The numbers that follow are not calculations or measurements: all are machine-learned estimates of what the specified method would give. Some random noise has been added.

System: antimony at a site normally held by Si at the ZrVSi/Si(100) interface (remark: an idealized interface); functional: estimated r²SCAN; segregation energy (dopant energy at the best interface site minus that inside the semiconductor): -1.0 eV.
Estimated r²SCAN | the Te_Si substitutional defect at the boundary between Si(100) and a film of ScNi2Ga (relaxed from COD 1523490) (remark: an idealized interface) | segregation energy per dopant atom | -1.46 eV
The bulk-to-interface segregation energy that estimated r²SCAN assigns to antimony occupying one Ge site at the plane of contact between V (bcc) and Ge(100) (remark: an idealized interface) is about -1.3 eV.
Q: What is the estimated r²SCAN solute segregation energy (energy with the dopant at its preferred interface site less that with it in the semiconductor) for an extra zinc atom between lattice sites in the interfacial region of a-HfO2/Si(100) (remark: an idealized interface; a learned potential made the glass)? A: -2.2 eV.
The interfacial segregation energy obtained with estimated r²SCAN for the a-Hf0.9Si0.1O1.45N0.36/SiGe(100) heterointerface hosting a single tantalum interstitial (remark: an idealized interface; a learned potential made the glass) is -3.6 eV.
Estimated r²SCAN | an interface between PdGa5 and Si(110) containing substitutional bismuth on the Si site (remark: an idealized interface) | bulk-to-interface segregation energy | -1.6 eV
Estimated segregation energy (final minus initial energy as the dopant leaves the semiconductor interior for the best interface site) for tungsten at an interstitial site in the interfacial region of NiGe/Si(110) (remark: an idealized interface) (estimated r²SCAN): about -2.4 eV.
Question: For the Mo/Si(100) heterointerface hosting interstitial tantalum (remark: an idealized interface), what is the segregation energy (negative when the best interface site is more stable than a site inside the semiconductor) in estimated r²SCAN? Answer: about -2.9 eV.
The estimated r²SCAN number for the interfacial segregation energy (energy at the preferred interface site, taking the semiconductor interior as zero) of the WB/Si(100) interface with germanium substituting for Si (remark: an idealized interface) is -0.5 eV.
Estimated interfacial segregation energy for antimony at a site normally held by Si at the Si(110) face beneath a layer of Hf2Ga3 (remark: an idealized interface) (estimated r²SCAN): about -1.52 eV.
This section concerns the YGe/SiGe(100) heterointerface hosting a single aluminum interstitial (remark: an idealized interface), whose minimum segregation energy (interface minus semiconductor interior, at the most favourable site) in estimated r²SCAN is -2.4 eV.
In this work, the interfacial segregation energy for one aluminum atom in place of a host Si atom at an interface site in the Hf3Ge2 (U3Si2 type)/Si(100) stack (remark: an idealized interface) at the estimated r²SCAN level is -1.7 eV.
This section concerns bismuth at a site normally held by Si at an interface site in the a-Al2Hf2O7/Si(100) stack (remark: an idealized interface; a learned potential made the glass), whose interface segregation energy in estimated r²SCAN is -0.6 eV.
The estimated r²SCAN result for the segregation energy (minimum dopant energy over interface sites minus its energy within the semiconductor) of a substitutional bismuth atom where a-Si0.7Ge0.3O2 meets Si(100) (remark: an idealized interface; a learned potential made the glass) is -0.9 eV.
